Calculated results with some random noise added

approximate DFT-HSE06 predicts that a complex of a fluorine-on-oxygen substitution and an aluminum-on-silicon substitution in tetragonal ZrSiO$_4$ (No. 141) (remark: the host may rearrange around F_O(-1)) has an E$_b$ (energy released on pairing) for Fermi level at the host's own trapped electron's level of -0.76 eV.
approximate DFT-HSE06 gives a complex of a hydrogen interstitial defect and a lanthanum-on-hafnium substitution in o-HfO$_2$ (No. 29) an E$_b$ (energy released on pairing) for ($\mathrm{La_{Hf}}$-$\mathrm{H_{i}}$)$^{+1}$ formed from $\mathrm{La_{Hf}}^{0}$ + $\mathrm{H_{i}}^{+1}$ of -0.27 eV.
approximate DFT-HSE06 gives a complex of a substitutional phosphorus atom and a substitutional magnesium atom in diamond (C) an E$_b$ (energy released on pairing) for ($\mathrm{Mg_{C}}$-$\mathrm{P_{C}}$)$^{+1}$ formed from $\mathrm{Mg_{C}}^{0}$ + $\mathrm{P_{C}}^{+1}$ of 1.47 eV.
approximate DFT-HSE06 predicts that a complex of a germanium-on-zirconium substitution and a calcium-on-zirconium substitution in baddeleyite (ZrO$_2$) (remark: the host may rearrange around Ca_Zr–Ge_Zr(0); the host may rearrange around Ca_Zr(0)) has an E$_b$ (energy released on pairing) for ($\mathrm{Ca_{Zr}}$-$\mathrm{Ge_{Zr}}$)$^{0}$ formed from $\mathrm{Ca_{Zr}}^{0}$ + $\mathrm{Ge_{Zr}}^{0}$ of 1.08 eV.
approximate DFT-HSE06 predicts that a complex of a fluorine-on-oxygen substitution and a carbon-on-oxygen substitution in monoclinic HfZrO$_4$ (No. 7) (alloy in an ordered configuration) (remark: the host may rearrange around C_O–F_O(+5); the host may rearrange around C_O(+4)) has an E$_b$ (energy released on pairing) for ($\mathrm{C_{O}}$-$\mathrm{F_{O}}$)$^{+5}$ formed from $\mathrm{C_{O}}^{+4}$ + $\mathrm{F_{O}}^{+1}$ of -0.12 eV.
approximate DFT-HSE06 gives a complex of a silicon-on-gallium substitution and a magnesium-on-gallium substitution in wurtzite GaN (No. 186) an E$_b$ (energy released on pairing) for ($\mathrm{Mg_{Ga}}$-$\mathrm{Si_{Ga}}$)$^{0}$ formed from $\mathrm{Mg_{Ga}}^{-1}$ + $\mathrm{Si_{Ga}}^{+1}$ of 0.63 eV.
approximate DFT-HSE06 gives a complex of the oxygen vacancy and silicon on the hafnium site in zircon-type HfSiO$_4$ an E$_b$ (energy released on pairing) for ($\mathrm{Si_{Hf}}$-$\mathrm{V_{O}}$)$^{-1}$ formed from $\mathrm{Si_{Hf}}^{-1}$ + $\mathrm{V_{O}}^{0}$ of 1 eV.
approximate DFT-HSE06 predicts that a complex of the indium vacancy and a gallium-on-indium substitution in c-In$_2$O$_3$ has an E$_b$ (energy released on pairing) for ($\mathrm{Ga_{In}}$-$\mathrm{V_{In}}$)$^{-3}$ formed from $\mathrm{Ga_{In}}^{0}$ + $\mathrm{V_{In}}^{-3}$ of 0.15 eV.
approximate DFT-HSE06 predicts that a complex of a lithium interstitial defect and a sulfur-on-oxygen substitution in β-Ga$_2$O$_3$ (remark: S_O–Li_i(+5) may not be converged; S_O(+4) may not be converged; the host may rearrange around S_O(+4)) has an E$_b$ (energy released on pairing) for ($\mathrm{S_{O}}$-$\mathrm{Li_{i}}$)$^{+5}$ formed from $\mathrm{S_{O}}^{+4}$ + $\mathrm{Li_{i}}^{+1}$ of -1.25 eV.
approximate DFT-HSE06 predicts that a complex of the lanthanum vacancy and a magnesium-on-aluminum substitution in rhombohedral LaAlO$_3$ (No. 167) has an E$_b$ (energy released on pairing) for ($\mathrm{Mg_{Al}}$-$\mathrm{V_{La}}$)$^{-4}$ formed from $\mathrm{Mg_{Al}}^{-1}$ + $\mathrm{V_{La}}^{-3}$ of -0.58 eV.
approximate DFT-HSE06 gives a complex of a silicon-on-yttrium substitution and a germanium-on-yttrium substitution in cubic Y$_2$O$_3$ an E$_b$ (energy released on pairing) for ($\mathrm{Ge_{Y}}$-$\mathrm{Si_{Y}}$)$^{0}$ formed from $\mathrm{Ge_{Y}}^{-1}$ + $\mathrm{Si_{Y}}^{+1}$ of 1.09 eV.
approximate DFT-HSE06 gives a complex of a substitutional sulfur atom and a substitutional boron atom in Si-I an E$_b$ (energy released on pairing) for Fermi level at the conduction band minimum of 0.07 eV.
approximate DFT-HSE06 gives a complex of a titanium-on-aluminum substitution and a germanium-on-aluminum substitution in 2H-AlN an E$_b$ (energy released on pairing) for ($\mathrm{Ge_{Al}}$-$\mathrm{Ti_{Al}}$)$^{-2}$ formed from $\mathrm{Ge_{Al}}^{-1}$ + $\mathrm{Ti_{Al}}^{-1}$ of 0.26 eV.
approximate DFT-HSE06 predicts that a complex of a gallium-on-silicon substitution and a chlorine-on-carbon substitution in 4H-SiC (No. 186) has an E$_b$ (energy released on pairing) for ($\mathrm{Cl_{C}}$-$\mathrm{Ga_{Si}}$)$^{-2}$ formed from $\mathrm{Cl_{C}}^{-1}$ + $\mathrm{Ga_{Si}}^{-1}$ of 0.72 eV.
approximate DFT-HSE06 gives Hf on Si's site next to Hf on Si's site in β-Si3N4 (P63/m) an E$_b$ (energy released on pairing) for Fermi level at the valence band maximum of -0.12 eV.
approximate DFT-HSE06 predicts that a vacancy of La next to a vacancy of O in hexagonal La2O3 (P-3m1) has an E$_b$ (energy released on pairing) for ($\mathrm{V_{La}}$-$\mathrm{V_{O}}$)$^{-3}$ formed from $\mathrm{V_{La}}^{-3}$ + $\mathrm{V_{O}}^{0}$ of -0.28 eV.
approximate DFT-HSE06 predicts that Be on B's site next to C on N's site in BN (F-43m) has an E$_b$ (energy released on pairing) for Fermi level at the conduction band minimum of -1.85 eV.
approximate DFT-HSE06 gives S on O's site next to Sn on Si's site in α-quartz SiO2 (P3221) an E$_b$ (energy released on pairing) for ($\mathrm{S_{O}}$-$\mathrm{Sn_{Si}}$)$^{+1}$ formed from $\mathrm{S_{O}}^{+1}$ + $\mathrm{Sn_{Si}}^{0}$ of 0.45 eV.
approximate DFT-HSE06 gives a complex of an antimony-on-silicon substitution and a boron-on-germanium substitution in zinc-blende SiGe (alloy in an ordered configuration) an E$_b$ (energy released on pairing) for neutral defects of 1.42 eV.
approximate DFT-HSE06 predicts that a complex of a hydrogen interstitial defect and a hafnium-on-aluminum substitution in α-Al$_2$O$_3$ has an E$_b$ (energy released on pairing) for ($\mathrm{Hf_{Al}}$-$\mathrm{H_{i}}$)$^{0}$ formed from $\mathrm{Hf_{Al}}^{+1}$ + $\mathrm{H_{i}}^{-1}$ of 2.38 eV.
approximate DFT-HSE06 gives Al on Sn's site next to Zn on Sn's site in rutile SnO2 (P42/mnm) an E$_b$ (energy released on pairing) for ($\mathrm{Al_{Sn}}$-$\mathrm{Zn_{Sn}}$)$^{-2}$ formed from $\mathrm{Al_{Sn}}^{-1}$ + $\mathrm{Zn_{Sn}}^{-1}$ of -0.04 eV.
approximate DFT-HSE06 predicts that Ta on W's site next to a vacancy of S in 2H-WS2 (P63/mmc) has an E$_b$ (energy released on pairing) for neutral defects of -0.19 eV.
approximate DFT-HSE06 gives N on Ge's site next to interstitial O in diamond-cubic Ge (Fd-3m) an E$_b$ (energy released on pairing) for ($\mathrm{N_{Ge}}$-$\mathrm{O_{i}}$)$^{+1}$ formed from $\mathrm{N_{Ge}}^{+1}$ + $\mathrm{O_{i}}^{0}$ of 0.51 eV.
approximate DFT-HSE06 gives O on S's site next to P on S's site in 2H-MoS2 (P63/mmc) an E$_b$ (energy released on pairing) for ($\mathrm{O_{S}}$-$\mathrm{P_{S}}$)$^{0}$ formed from $\mathrm{O_{S}}^{0}$ + $\mathrm{P_{S}}^{-1}$ + h⁺ of -0.42 eV.